Estimates for ideal, clean interfaces

{"formula": "TiB(210) (Pnma)/Y3GaO6(110) (Cmc2_1) interface", "xc": "surrogate r²SCAN+rVV10", "remark": "this method failed a lab check: work of separation", "interface separation energy [J m-2]": 1.4}
{"formula": "MoSi2(101) (I4/mmm)/CaSO4(001) (Cmcm) interface", "xc": "surrogate r²SCAN+rVV10", "remark": "this method failed a lab check: work of separation", "interface separation energy [J m-2]": 0.4}
{"formula": "V(110) coating on CoSi(110)", "xc": "surrogate r²SCAN+rVV10", "remark": "this method has passed no lab check, and failed one on pairs that react", "work of interfacial separation per unit area [J m-2]": 4.4}
{"formula": "IrSi(010) (Pnma)/MoP(10-11) (P-6m2) interface", "xc": "surrogate r²SCAN+rVV10", "interface separation energy [J m-2]": 3.5}
{"formula": "PdCoO2(01-15) (R-3m)/SrCaSi(001) (Pnma) interface", "xc": "surrogate r²SCAN+rVV10", "remark": "this method failed a lab check: work of separation", "interface separation energy [J m-2]": 2.6}
{"formula": "Nb5Se4(100) (I4/m)/BaPbO3(001) (Imma) interface", "xc": "surrogate r²SCAN+rVV10", "remark": "this method failed a lab check: work of separation", "interface separation energy [J m-2]": 2.1}
{"formula": "Pt6Si5(001) (P2_1/m)/BaAg2(112) (Imma) interface", "xc": "surrogate r²SCAN+rVV10", "interface separation energy [J m-2]": 2.2}
{"formula": "Fm-3m NbN(100) on I41md TaP(101)", "xc": "surrogate r²SCAN+rVV10", "interface separation energy [J m-2]": 2.6}
{"formula": "Bi4Se3(0001) (R-3m)/Zr2Se(010) (Pnnm) interface", "xc": "surrogate r²SCAN+rVV10", "interface separation energy [J m-2]": 2.2}
{"formula": "Al(001) coating on Sr-terminated SrHfO3(010)", "xc": "surrogate r²SCAN+rVV10", "remark": "this method failed a lab check: a work of adhesion's change between two substrates", "work of interfacial separation per unit area [J m-2]": 1}
{"formula": "MoTe2(001) (P2_1/m)/TiPtSn(110) (F-43m) interface", "xc": "surrogate r²SCAN+rVV10", "remark": "this method failed a lab check: work of separation", "interface separation energy [J m-2]": 1.2}
{"formula": "PbTiO3(100) (P4mm)/CaCd2P2(10-11) (P-3m1) interface", "xc": "surrogate r²SCAN+rVV10", "interface separation energy [J m-2]": 1.2}
{"formula": "Pm-3m ZrRh3(100) on P4/mbm Hf3Ge2(111)", "xc": "surrogate r²SCAN+rVV10", "interface separation energy [J m-2]": 5.1}
{"formula": "I4/mmm MoSi2(001) on Pnma Ni2Si(100)", "xc": "surrogate r²SCAN+rVV10", "interface separation energy [J m-2]": 4.3}
{"formula": "Sr3SnO(100) (Pm-3m)/IrF3(10-14) (R-3c) interface", "xc": "surrogate r²SCAN+rVV10", "remark": "this method failed a lab check: work of separation", "interface separation energy [J m-2]": 3.6}
{"formula": "CaS(100) (Fm-3m)/ZrMo2O8(001) (C2/c) interface", "xc": "surrogate r²SCAN+rVV10", "interface separation energy [J m-2]": 0.6}
{"formula": "Ta2Se(001) (P4/nmm)/CuS(0001) (P6_3/mmc) interface", "xc": "surrogate r²SCAN+rVV10", "interface separation energy [J m-2]": 0.7}
{"formula": "Ta3AlC2(0001) (P6_3/mmc)/ZrNi3(10-10) (P6_3/mmc) interface", "xc": "surrogate r²SCAN+rVV10", "interface separation energy [J m-2]": 5.3}
{"formula": "CsBr(110) (Pm-3m)/PbTiO3(100) (P4mm) interface", "xc": "surrogate r²SCAN+rVV10", "interface separation energy [J m-2]": 0.6}
{"formula": "InTe(100) (Fm-3m)/BAs(100) (F-43m) interface", "xc": "surrogate r²SCAN+rVV10", "remark": "this method failed a lab check: work of separation", "interface separation energy [J m-2]": 0.9}
{"formula": "Nb3Se4(11-20) (P6_3/m)/Pt2Ge3(100) (Pnma) interface", "xc": "surrogate r²SCAN+rVV10", "interface separation energy [J m-2]": 1.3}
{"formula": "TiAl(101) on MoO2(100) (tugarinovite structure)", "xc": "surrogate r²SCAN+rVV10", "remark": "this method has passed no lab check, and failed one on pairs that react", "work of interfacial separation per unit area [J m-2]": 2.8}
{"formula": "Pm-3m Ni3Si(100) on Immm RbO(001)", "xc": "surrogate r²SCAN+rVV10", "remark": "this method failed a lab check: work of separation", "interface separation energy [J m-2]": 0.6}
{"formula": "Pm-3m MgAg(110) on Ia-3 Pr2O3(110)", "xc": "surrogate r²SCAN+rVV10", "remark": "this method failed a lab check: work of separation", "interface separation energy [J m-2]": 1.1}
{"formula": "HfIr3(100) (Pm-3m)/V3B2(201) (P4/mbm) interface", "xc": "surrogate r²SCAN+rVV10", "interface separation energy [J m-2]": 6}
{"formula": "YGe3(010) (Cmcm)/PtGe(001) (Pnma) interface", "xc": "surrogate r²SCAN+rVV10", "interface separation energy [J m-2]": 2.4}
{"formula": "P3121 IrGe4(10-11) on Pm-3m LaZn(110)", "xc": "surrogate r²SCAN+rVV10", "interface separation energy [J m-2]": 2.3}
{"formula": "TiAl(101) coating on rutile-type GeO2(100)", "xc": "surrogate r²SCAN+rVV10", "remark": "this method failed a lab check: a work of adhesion's change between two substrates", "work of interfacial separation per unit area [J m-2]": 3.5}
{"formula": "YB6(111) (Pm-3m)/MgAl2Se4(0001) (R-3m) interface", "xc": "surrogate r²SCAN+rVV10", "remark": "this method failed a lab check: work of separation", "interface separation energy [J m-2]": 0.3}
{"formula": "Cr5B3(001) (I4/mcm)/AlP(100) (F-43m) interface", "xc": "surrogate r²SCAN+rVV10", "remark": "this method failed a lab check: work of separation", "interface separation energy [J m-2]": 4.5}
{"formula": "HfMo2(110) (Fd-3m)/CoPt(101) (P4/mmm) interface", "xc": "surrogate r²SCAN+rVV10", "interface separation energy [J m-2]": 4.4}
{"formula": "NbAs(001) (I4_1md)/NaInS2(10-14) (R-3m) interface", "xc": "surrogate r²SCAN+rVV10", "remark": "this method failed a lab check: work of separation", "interface separation energy [J m-2]": 2.2}